Predictions of a model fitted to DFT for possibly hypothetical materials

ML-r2SCAN+rVV10 run on F-43m BAs(100) on P63/mmc Mg(10-10) (remark: this method failed a lab check) finished: separation work = 2.10 J m⁻²
ML-r2SCAN+rVV10 run on BaMg2Sb2(0001)/BaS(100) (remark: this method failed a lab check) finished: separation work = 0.70 J m⁻²
ML-r2SCAN+rVV10 run on NbSe2(0001)/Ga4GeO8(001) (remark: this method failed a lab check) finished: separation work = 0.32 J m⁻²
ML-r2SCAN+rVV10 run on P63/mmc WS2(0001) on P42/mnm CrO2(110) (remark: this method failed a lab check) finished: separation work = 0.40 J m⁻²
ML-r2SCAN+rVV10 run on YPt3(100)/SrNb6O16(010) (remark: this method failed a lab check) finished: separation work = 2.03 J m⁻²
ML-r2SCAN+rVV10 run on CaAgAs(0001)/LiZnP(110) (remark: this method failed a lab check) finished: separation work = 1.02 J m⁻²
ML-r2SCAN+rVV10 run on Ti(10-11)/W5Si3(101) (remark: this method failed a lab check) finished: separation work = 5.12 J m⁻²
ML-r2SCAN+rVV10 run on LiPb(11-20)/K2S3(010) (remark: this method failed a lab check) finished: separation work = 0.71 J m⁻²